Surrogate-model predictions

Zr2Si(001) [I4/mcm] on a WSi2(001) [I4/mmm] substrate by ML-estimated r²SCAN+rVV10 => work of separation 4.4 J/m²
Nb3Te(111) [Pm-3n] on a Sb2Te3(0001) [R-3m] substrate by ML-estimated r²SCAN+rVV10 (remark: this method failed a lab check: work of separation) => work of separation 2.3 J/m²
Cmcm Pd3S(111) on Cmcm NiB(010) by ML-estimated r²SCAN+rVV10 => work of separation 3.3 J/m²
Hf(0001) on LiCl(110) (rock salt structure) by ML-estimated r²SCAN+rVV10 (remark: this method failed a lab check: a work of adhesion's change between two substrates) => work of separation 0.8 J/m²
Ru(10-10) [P63/mmc] on an Au(111) [Fm-3m] substrate by ML-estimated r²SCAN+rVV10 => work of separation 3.3 J/m²
P-6m2 WC(10-11) on P4/mmm NbIr(101) by ML-estimated r²SCAN+rVV10 => work of separation 4.5 J/m²
Zr2InN(0001) [P63/mmc] on a LiNbO2(0001) [P63/mmc] substrate by ML-estimated r²SCAN+rVV10 (remark: this method failed a lab check: work of separation) => work of separation 1 J/m²
Al6Ge5(11-20) [R-3c] on an Y3TaO7(110) [C2221] substrate by ML-estimated r²SCAN+rVV10 => work of separation 1.6 J/m²
ScAl3(110) [Pm-3m] on a Rb2HgO2(101) [I4/mmm] substrate by ML-estimated r²SCAN+rVV10 (remark: this method failed a lab check: work of separation) => work of separation 0.7 J/m²
Ru(10-10) [P63/mmc] on a ZrGe2(010) [Cmcm] substrate by ML-estimated r²SCAN+rVV10 => work of separation 4.4 J/m²
TiH2(112) [I4/mmm] on a PbTe(100) [Fm-3m] substrate by ML-estimated r²SCAN+rVV10 (remark: this method failed a lab check: work of separation) => work of separation 1 J/m²
ZrB2(10-11) [P6/mmm] on a BN(111)B [F-43m] substrate by ML-estimated r²SCAN+rVV10 (remark: this method failed a lab check: work of separation) => work of separation 3.1 J/m²
YSi2(001) [I41/amd] on a Fe3Si(111) [Fm-3m] substrate by ML-estimated r²SCAN+rVV10 => work of separation 3.3 J/m²
ZrGe(001) [Pnma] on an AgScSe2(0001) [P-3m1] substrate by ML-estimated r²SCAN+rVV10 (remark: this method failed a lab check: work of separation) => work of separation 1.8 J/m²
BaAg5(0001) [P6/mmm] on a Nb5Si3(101) [I4/mcm] substrate by ML-estimated r²SCAN+rVV10 => work of separation 2.3 J/m²
W2B(001) [I4/mcm] on an AuZn(100) [Pm-3m] substrate by ML-estimated r²SCAN+rVV10 => work of separation 3.7 J/m²
Li3NbO4(100) [I-43m] on a Pb2ZrTiO6(110) [I4mm] [perovskite (100)] substrate by ML-estimated r²SCAN+rVV10 => work of separation 1.8 J/m²
Pt2Te3(0001) [R-3m] on a BaSnF6(11-20) [R-3] substrate by ML-estimated r²SCAN+rVV10 (remark: this method failed a lab check: work of separation) => work of separation 0.3 J/m²
TlBr(110) [Pm-3m] on a La2Zr2O7(110) [Fd-3m] substrate by ML-estimated r²SCAN+rVV10 => work of separation 0.6 J/m²
GeS(100) [Pnma] on a MgCN2(11-20) [R-3m] substrate by ML-estimated r²SCAN+rVV10 => work of separation 0.4 J/m²
La2O2Se(0001) [P-3m1] on a Li2O(111) [Fm-3m] substrate by ML-estimated r²SCAN+rVV10 => work of separation 0.5 J/m²
YH2(111) [Fm-3m] on a ZrC(100) [Fm-3m] substrate by ML-estimated r²SCAN+rVV10 => work of separation 2 J/m²
BaCO3(001) [Pnma] on a Ba4Sb2O(101) [I4/mmm] substrate by ML-estimated r²SCAN+rVV10 => work of separation 0.6 J/m²
P42/mnm CoGa3(100) on Pa-3 RuTe2(100) by ML-estimated r²SCAN+rVV10 (remark: this method failed a lab check: work of separation) => work of separation 1.7 J/m²
LaPd3(100) [Pm-3m] on a Cu3Sn(001) [Pmmn] substrate by ML-estimated r²SCAN+rVV10 => work of separation 2.8 J/m²
R-3m KDyS2(0001) on P63mc InN(0001)A by ML-estimated r²SCAN+rVV10 => work of separation 0.6 J/m²
F-43m CdSe(100) on Ibam SiS2(010) by ML-estimated r²SCAN+rVV10 => work of separation 0.2 J/m²
P-31m PbSb2O6(10-12) on Pna21 ZnGeN2(010) by ML-estimated r²SCAN+rVV10 => work of separation 1.8 J/m²
Fm-3m SrTe(100) on Fm-3m LaN(100) by ML-estimated r²SCAN+rVV10 => work of separation 0.5 J/m²
CoPt(101) [P4/mmm] on a CaAgAs(0001) [P-62m] substrate by ML-estimated r²SCAN+rVV10 (remark: this method failed a lab check: work of separation) => work of separation 1.5 J/m²
ZrB2(11-20) [P6/mmm] on a MoS2(0001) [R3m] substrate by ML-estimated r²SCAN+rVV10 (remark: this method failed a lab check: work of separation) => work of separation 0.8 J/m²
NiGe(101) [Pnma] on an YB2(11-20) [P6/mmm] substrate by ML-estimated r²SCAN+rVV10 => work of separation 2.9 J/m²